Estimates, from a fitted model

Columns: ML-estimated enthalpy of formation ΔH_f [eV/atom]; ML-estimated modulus of compression [gigapascals]
Al0.1843Ga0.0057Fe2.69O4: -1.81 200
Y2Pr2SeO5: -3.67 120
HoSeCl: -2.32 33
Tl2Cr3Se12 (Pbcn, No. 60): -0.39 27
Ce5PrNi: -0.17 26
CdAg6SO7: -0.74 80
NaBiF4: -2.61 54
La2Ba2O5: -3.33 90